These calculated values have been blurred a little, so none is exact

{"compound": "GeO2", "space_group": "P3_121, no. 152", "system": "iron diffusing interstitially, α-quartz, triply positive, unpaired electrons: 5", "method": "approximate r²SCAN", "migration energy (E_m) parallel to [0 0 1] [eV]": 0.33}
{"compound": "C", "space_group": "Fd-3m, no. 227", "system": "carbon-vacancy-assisted migration of carbon-site boron, diamond-cubic, doubly negative, unpaired electrons: 1", "method": "approximate r²SCAN", "migration barrier for 3D percolation [eV]": 3.57}
{"compound": "m-HfO2", "system": "Sr(Hf)–Sn(Hf)", "method": "approximate HSE", "remark": "some electrons of Sn_Hf–Sr_Hf(-4) may be the host's own", "(2-/4-) transition level above the valence band [eV]": 4.76}
{"compound": "molybdenite (MoS2)", "space_group": "P6_3/mmc, no. 194", "system": "V(Mo)–Ti(Mo)", "method": "approximate HSE", "complex binding energy for Ti(Mo)^0 + V(Mo)^0 -> (Ti(Mo)–V(Mo))^0 (positive if bound) [eV]": 1.36}
{"compound": "In2O3", "space_group": "Ia-3", "system": "As migration by the interstitial mechanism, bixbyite, charge +5", "method": "approximate HSE", "remark": "r2SCAN's barrier changed by -0.31 eV from the smaller supercell to the larger, so it may not be converged in the cell's size; In r2SCAN a form with the displaced host atom further from the guest, or the host further rearranged, lies up to 0.2 eV below the lowest compact form", "migration barrier for 3D percolation [eV]": 1.26}
{"compound": "wurtzite AlN", "space_group": "P63mc", "system": "Ge on Al's site next to S on N's site", "method": "approximate HSE", "complex binding energy for Ge(Al)^+ + S(N)^+ -> (Ge(Al)–S(N))^2+ (positive if bound) [eV]": -0.47}
{"compound": "monoclinic ZrO2", "system": "V(O)–Sr(Zr)", "method": "approximate HSE", "complex binding energy for Sr(Zr)^2- + V(O)^0 -> (Sr(Zr)–V(O))^2- (positive if bound) [eV]": 0.35}
{"compound": "diamond cubic Si", "system": "Cl(i)–As(Si)", "method": "approximate HSE", "complex binding energy for neutral pair from neutral constituents (positive if bound) [eV]": 0.91}